crystal & space group & case & functional & remark & result \\
\hline
TiCr2LiSe6 & P-3m1, no. 164 & - & ML-r²SCAN+U & - & shear modulus 19.3 GPa \\
junction between Cd0.375Mg0.625S0.25Se0.75 and In0.25Al0.625Ga0.125As, strained to InP (110) & - & - & ML-HSE06 + spin-orbit coupling & this method failed a lab check & electron barrier from the first layer into the second 0.14 eV \\
Y15CrCoN14 & P-62m & - & ML-r²SCAN & - & formation energy -1.69 eV/atom \\
Ge0.55Ti0.36Nb0.09O2.045 glass & - & - & ML-r²SCAN+rVV10 & a learned potential made the glass & density 3.83 g/cm³ \\
CuY3Te5(100) surface & Cm, no. 8 & from the bulk band edges & ML-r²SCAN+rVV10 & - & ionization energy 5.11 eV \\
In3Cs6As5P2 & P-1, no. 2 & - & ML-r²SCAN+rVV10 & - & mean electron effective mass 1.02 m_e \\
LaRh2 in contact with AlGaN2 (000-1) & - & - & ML-r²SCAN with HSE06 band edges & this method failed a lab check & electron barrier 2.19 eV \\
ScLiFrBr5 & C2/c, no. 15 & - & ML-HSE06 & - & predicted band gap 4.25 eV \\